These calculated values have been blurred a little, so none is exact

According to approximate HSE06, the nearest-neighbour pair of Bi occupying one Si site and one C atom in place of a host Si atom in diamond cubic Si (Fd-3m) has a E_B (neutral) of -0.44 eV.

According to approximate HSE06, an extra H atom between lattice sites and the N_O substitutional defect on neighbouring sites in rock-salt MgO (remark: N_O–H_i(+4) may not be converged) has a stabilization energy of the pair in N_O(+3) + H_i(+1) → N_O–H_i(+4) of -0.87 eV.

At the approximate HSE06 level, a complex of substitutional Si on the Al sublattice and substitutional Y on the Al sublattice in α-Al2O3 (R-3c) (remark: Si_Al–Y_Al(-3) may not be converged; some electrons of Si_Al–Y_Al(-3) may be the host's own; some electrons of Si_Al(-3) may be the host's own) shows a binding energy (positive if they attract) (Si_Al(-3) + Y_Al(0) → Si_Al–Y_Al(-3)) of 1.16 eV.

According to approximate HSE06, one H atom in an interstitial position adjacent to an empty Sb lattice site in zinc-blende GaSb (remark: v_Sb–H_i can rearrange into a lower defect; v_Sb can rearrange into a lower defect) has a binding energy for E_F pinned at the valence band's top of 1.17 eV.